Estimated by a model fitted to DFT

monoclinic ZrO2, indium substituting for zirconium beside barium in place of one zirconium atom / ML-predicted HSE06 (remark: shallow levels aren't counted) / transition level above valence band (-1/-3) 2.05 eV
zinc-blende GaSb, complex of F substituting for Sb and a Te atom occupying a Sb site / estimated HSE06 / fixed-charge binding energy (q = -1) 0.82 eV
θ-Al2O3, Ca on Al's site next to interstitial Ni / ML-HSE06 / binding energy evaluated at the conduction band's bottom 0.37 eV
HfZrO4 (Pc), Ca on the Hf sublattice with the Se-on-O substitution as its nearest neighbour, an ordered alloy / ML-predicted HSE06 / energy lowering upon pairing, Ca_Hf(-2) + Se_O(0) → Ca_Hf–Se_O(-2) 0.22 eV